Machine-learning estimates, not calculations

The Pd_C-Ni_i complex in 4H-SiC was studied in ML-HSE06, where its binding energy (Fermi level at mid-gap) equals 1.15 eV.